Provenance: each value below was estimated by a machine-learned model emulating the named method, and none was calculated or measured. Some random noise has been added.

With estimated r²SCAN, the relaxed adhesion energy (work per area to split the interface, minimized over which surface keeps the impurity) for an interface holding Mg at a coverage of 0.85 ML between Ag (111) and Ca-terminated CaSnO3 (010) (remark: not checked against measurements) is about 1.2 J m-2.
Modelling the Au (111)/WO3 (001) interface after the addition of H at an areal density of 10.2 nm^-2 (remark: not checked against measurements) with estimated r²SCAN, one finds that the interfacial work of separation (both surfaces relaxed, impurity retained by the one that binds it more strongly) is about 0.09 J m-2.
Here the work of adhesion (energy per area to part the interface into relaxed surfaces, leaving the impurity where the energy is lower) for an overlayer of Ni (001) on zinc blende-structured SiC (110) with 12.1 atoms/nm² of O at the buried interface (remark: not checked against measurements) is given by estimated r²SCAN as 2.42 J m-2.
The estimated r²SCAN prediction for the relaxed interfacial work of separation of the interface between Ni (111) and rock salt-structured TaN (001) containing 3.1 atoms of S per square nanometre (remark: not checked against measurements) is 2.0 J m-2.
Using estimated r2SCAN+rVV10, we find that the separation energy per unit area (after relaxation, impurity kept on the side that minimizes the energy) for Sn (100) bonded to Co-terminated CoSi (111) with Ti at a dose of 8.3e14 cm^-2 in between (remark: this method has passed no lab check, and failed one on pairs that react) is 2.7 J m-2.
[estimated r²SCAN] The interfacial work of separation (both surfaces relaxed, impurity retained by the one that binds it more strongly) for a film of Rh (111) on LiF (001) with 8.1e14 atoms/cm² of N at the interface (remark: not checked against measurements) is 0.1 J m-2.
In estimated r²SCAN, the relaxed separation work (lower of the values for leaving the impurity on the film or on the substrate) associated with an interface holding 6.4 atoms of C per square nanometre between TiN (001) and rock salt-structured TaN (110) (remark: not checked against measurements) is 1.3 J m-2.
With estimated r2SCAN+rVV10, the impurity-modified work of separation for Ru (0001)/MgGa2O4 (001) with 7.2e14 Si atoms per square centimetre between film and substrate (remark: this method failed a lab check: a work of adhesion's change between two substrates) is 1.8 J m-2.
Using estimated r²SCAN, we find that the work of separation after relaxation for a layer of RuAl (110) on a substrate of MoB (112) with Al at an areal density of 9.1 nm^-2 sandwiched between them (remark: not checked against measurements) is 2.9 J m-2.
